* junction between β-Al0.5In0.5GaO3 and β-AlIn0.5Ga0.5O3 on β-Ga2O3(010): an ML model of a dielectric-dependent hybrid + spin-orbit coupling (remark: this method failed a lab check) electron barrier from the first layer into the second 0.15 eV
* junction between BaSnO3 and KTaO3 on SrZrO3(001): an ML model of a dielectric-dependent hybrid + spin-orbit coupling (remark: this method failed a lab check) electron barrier from the first layer into the second 0.75 eV
* junction between Ca0.5Pb0.5Sn0.75Ti0.25O3 and SrZrO3 on KTa0.5Nb0.5O3(001): an ML model of a dielectric-dependent hybrid + spin-orbit coupling (remark: this method failed a lab check) electron barrier from the first layer into the second 0.79 eV
* junction between CaZr0.75Ti0.25O3 and CaZrO3 on NdScO3(001): an ML model of a dielectric-dependent hybrid + spin-orbit coupling (remark: this method failed a lab check) electron barrier from the first layer into the second 1.03 eV
* junction between β-(In0.25Ga0.75)2O3 and β-(Al0.25Ga0.75)2O3 on β-Al0.75Ga1.25O3(010): an ML model of a dielectric-dependent hybrid + spin-orbit coupling (remark: this method failed a lab check) electron barrier from the first layer into the second 1.08 eV
* junction between β-Al0.75In0.25GaO3 and β-(Al0.375Ga0.625)2O3 on β-Al0.75In0.25GaO3(001): an ML model of a dielectric-dependent hybrid + spin-orbit coupling (remark: this method failed a lab check) electron barrier from the first layer into the second 0.19 eV
* junction between La0.5Bi0.5Al0.5Sc0.5O3 and KTaO3 on Sr0.5Pb0.5Sn0.5Ti0.5O3(001): an ML model of a dielectric-dependent hybrid + spin-orbit coupling (remark: this method failed a lab check) electron barrier from the first layer into the second -0.89 eV
* junction between Ba0.5Ca0.5SnO3 and BaSnO3 on SrZrO3(001): an ML model of a dielectric-dependent hybrid + spin-orbit coupling (remark: this method failed a lab check) electron barrier from the first layer into the second -0.46 eV
* junction between LaScO3 and BaTiO3 on PbHfO3(001): an ML model of a dielectric-dependent hybrid + spin-orbit coupling (remark: this method failed a lab check) electron barrier from the first layer into the second -2.73 eV
* junction between Ba0.5Ca0.5Hf0.25Sn0.75O3 and YLuO3 on LaLuO3(001): an ML model of a dielectric-dependent hybrid + spin-orbit coupling (remark: this method failed a lab check) electron barrier from the first layer into the second 2.65 eV
* junction between SrZr0.25Sn0.75O3 and BaZr0.5Sn0.5O3 on BiYO3(001): an ML model of a dielectric-dependent hybrid + spin-orbit coupling (remark: this method failed a lab check) electron barrier from the first layer into the second 1.47 eV
* junction between PbSnO3 and AgNbO3 on KTaO3(001): an ML model of a dielectric-dependent hybrid + spin-orbit coupling (remark: this method failed a lab check) electron barrier from the first layer into the second -0.65 eV
* β-Al1.5Ga0.5O3/β-Al1.5In0.5O3 on β-Ga2O3(001): an ML model of a dielectric-dependent hybrid + spin-orbit coupling (remark: this method failed a lab check) electron barrier from the first layer into the second -0.44 eV
* junction between La0.5Y0.5ScO3 and SrZr0.25Sn0.75O3 on LaScO3(001): an ML model of a dielectric-dependent hybrid + spin-orbit coupling (remark: this method failed a lab check) electron barrier from the first layer into the second -1.47 eV
* LaAl0.25Lu0.75O3/La0.5Y0.5ScO3 on NdScO3(001): an ML model of a dielectric-dependent hybrid + spin-orbit coupling (remark: this method failed a lab check) electron barrier from the first layer into the second -0.56 eV
* junction between Y0.5Bi0.5InO3 and SrHf0.5Sn0.5O3 on AgTaO3(001): an ML model of a dielectric-dependent hybrid + spin-orbit coupling (remark: this method failed a lab check) electron barrier from the first layer into the second 1.24 eV
* junction between AgNbO3 and CaHf0.25Sn0.75O3 on GdScO3(001): an ML model of a dielectric-dependent hybrid + spin-orbit coupling (remark: this method failed a lab check) electron barrier from the first layer into the second 1.95 eV
* junction between β-(Al0.125Ga0.875)2O3 and β-Al1.25In0.25Ga0.5O3 on β-Al0.75Ga1.25O3(010): an ML model of a dielectric-dependent hybrid + spin-orbit coupling (remark: this method failed a lab check) electron barrier from the first layer into the second 0.48 eV
* Sr0.5Pb0.5ZrO3/LaAl0.25Sc0.75O3 on SrTiO3(001): an ML model of a dielectric-dependent hybrid + spin-orbit coupling (remark: this method failed a lab check) electron barrier from the first layer into the second 1.39 eV
* junction between β-(Al0.375Ga0.625)2O3 and β-AlIn0.5Ga0.5O3 on β-Al0.25Ga1.75O3(−201): an ML model of a dielectric-dependent hybrid + spin-orbit coupling (remark: this method failed a lab check) electron barrier from the first layer into the second -0.34 eV
* junction between CaTi0.75Ge0.25O3 and LaSc0.75Y0.25O3 on KTaO3(001): an ML model of a dielectric-dependent hybrid + spin-orbit coupling (remark: this method failed a lab check) electron barrier from the first layer into the second 2.59 eV
* junction between β-(In0.125Y0.875)2O3 and β-Al0.5In0.25Ga1.25O3 on β-Ga2O3(001): an ML model of a dielectric-dependent hybrid + spin-orbit coupling (remark: this method failed a lab check) electron barrier from the first layer into the second -1.29 eV
* KTaO3/SrZr0.25Ti0.75O3 on Ba0.5Pb0.5TiO3(001): an ML model of a dielectric-dependent hybrid + spin-orbit coupling (remark: this method failed a lab check) electron barrier from the first layer into the second 0.08 eV
* β-Al0.5In0.25Ga1.25O3/β-AlGaO3 on β-AlIn0.25Ga0.75O3(−201): an ML model of a dielectric-dependent hybrid + spin-orbit coupling (remark: this method failed a lab check) electron barrier from the first layer into the second 0.56 eV